Surrogate-model predictions.

Cu₈Ga₂Y₃SrGe₆ (Amm2) by ML-r2SCAN meta-GGA → daylight transmittance of a 10 nm film 21.6 %
UCaNa₂Se₄ (Cc) by ML-r2SCAN shifted to the HSE06 gap → direct absorption onset at α = 1 μm⁻¹ 2.46 eV
CaPt3Al (P21/m) by ML-r2SCAN meta-GGA → imaginary part of the interband dielectric function at 1 eV 35.9
Sn₂Mn₂La₃ (R3̄m) by ML-r2SCAN meta-GGA → elastic constant C13 28 GPa
LaCo2Ge2 (I4/mmm) by ML-r2SCAN meta-GGA → largest sphere-integrated spin magnetic moment 1.15 Bohr magnetons
PdGaMn₂Ca₂Ba₂ (P4/mbm) by ML-r2SCAN+rVV10 → absolute DOS spin polarization at E_F 0.7 %
La3Co2In4 (P-6) by ML-r2SCAN meta-GGA → ρ × λ (best axis) 23.2 ×10⁻¹⁶ Ω m²
Pt2InS3 (P-3m1) by ML-r2SCAN meta-GGA → ρ × λ (best axis) 32.9 ×10⁻¹⁶ Ω m²
Li₃SbS₄ (I4̄3m) by ML-r2SCAN shifted to the HSE06 gap → Abbe no. 13.2
FMgAsO₃ (P6₃/mmc) by ML-r2SCAN meta-GGA → predicted minimum direct band gap 4.18 eV
Ag₂NiMg₄ (R3̄m) by ML-r2SCAN meta-GGA → imaginary part of the interband dielectric function at 5 eV 2.42
Nb₃La₃Si₇ (Amm2) by ML-r2SCAN meta-GGA → (ρλ)_max (worst transport axis) 40.2 ×10⁻¹⁶ Ω m²